Estimated by a model fitted to DFT

{"compound": "rock-salt MgO", "system": "complex of cadmium substituting for magnesium and titanium on the magnesium site", "method": "ML-estimated HSE06", "pair binding energy (Cd_Mg(+1) + Ti_Mg(+2) → Cd_Mg–Ti_Mg(+3)) [eV]": -0.7}
{"compound": "wurtzite AlN", "system": "Ga_N-W_Al pair", "method": "estimated HSE06", "remark": "shallow levels aren't counted", "position of the +6/+5 level above the VBM [eV]": 0.09}
{"compound": "monoclinic HfO2", "space_group": "P21/c", "system": "Ni_i defect immediately neighbouring Be on the Hf sublattice", "method": "surrogate HSE06", "binding energy of the complex formed via Be_Hf(-2) + Ni_i(0) → Be_Hf–Ni_i(-2) [eV]": 1.39}
{"compound": "silicon", "system": "vanadium at an interstitial site adjacent to germanium at a substitutional site", "method": "estimated DFT-HSE06", "association energy (positive means attraction) for neutral pair from neutral constituents [eV]": 0.03}
{"compound": "zinc-blende GaAs", "space_group": "F-43m", "system": "Mg_Ga-P_As pair", "method": "ML-HSE06", "binding energy (positive if they attract) (Mg_Ga(-1) + P_As(0) → Mg_Ga–P_As(-1)) [eV]": 0.19}
{"compound": "2H-WSe2", "system": "Si_W-Te_Se pair", "method": "ML-predicted HSE06", "remark": "shallow levels aren't counted", "ε(-1/-2) referenced to the valence band edge [eV]": 0.79}
{"compound": "wurtzite GaN", "system": "P on N's site next to Re on Ga's site", "method": "surrogate HSE06", "remark": "shallow levels aren't counted", "+1/0 thermodynamic level below the CBM [eV]": 0.73}
{"compound": "zinc-blende SiGe", "system": "1NN complex of substitutional S on the Ge site with Ga at a site normally held by Ge, an ordered alloy", "method": "surrogate HSE06", "defect-pair binding energy for Ga_Ge(-1) + S_Ge(0) → Ga_Ge–S_Ge(-1) [eV]": 0.23}
{"compound": "bixbyite In2O3", "system": "substitutional Mg on the In site in the first coordination shell of one As atom in place of a host O atom", "method": "ML-estimated HSE06", "binding energy of the complex formed via As_O(+1) + Mg_In(-1) → As_O–Mg_In(0) [eV]": 0.99}
{"compound": "4H-SiC", "system": "+3 state of Fe on interstitial sites", "method": "ML-r2SCAN", "diffusion barrier [eV]": 2.81}
{"compound": "zinc-blende GaP", "space_group": "F-43m", "system": "Al on Ga's site next to interstitial vanadium (V, which isn't a vacancy)", "method": "ML-estimated HSE06", "binding energy E_b for (Al_Ga–vanadium_i)^0 from Al_Ga^0 + vanadium_i^0 (isolated defects minus complex) [eV]": 0.15}
{"compound": "beta-Si3N4", "space_group": "P63/m", "system": "Zr on the Si sublattice next to the O_i defect", "method": "estimated HSE06", "remark": "shallow levels aren't counted", "ε(0/-2) referenced to the valence band edge [eV]": 2.33}
{"compound": "BN", "space_group": "F-43m", "system": "F on the N sublattice as a nearest neighbour of La on the B sublattice", "method": "ML-estimated HSE06", "remark": "shallow levels aren't counted", "energy of the +1/0 transition above the valence band top [eV]": 3.6}
{"compound": "diamond (C)", "system": "vacant C site immediately neighbouring an interstitial F atom", "method": "ML-estimated HSE06", "binding energy (positive if they attract) (v_C(+1) + F_i(-1) → v_C–F_i(0)) [eV]": 5.01}
{"compound": "β-Ga2O3", "system": "Li_Ga substitution next to a Co atom at an interstitial site", "method": "estimated HSE06", "pair binding energy for a Fermi level at mid-gap [eV]": 2.59}
{"compound": "alpha-SnO", "system": "As on Sn's site next to I on O's site", "method": "estimated HSE06", "neutral complex dissociation energy [eV]": 0.86}
{"compound": "monoclinic ZrO2", "space_group": "P21/c", "system": "P on the O sublattice in the first coordination shell of Mo on the Zr sublattice", "method": "ML-HSE06", "remark": "shallow levels aren't counted", "+7/+5 charge-state transition energy above the VBM [eV]": 1.79}
{"compound": "anatase TiO2", "system": "In on the Ti sublattice directly beside a vacancy on the O sublattice", "method": "ML-estimated HSE06", "binding energy for E_F pinned at mid-gap [eV]": 0.3}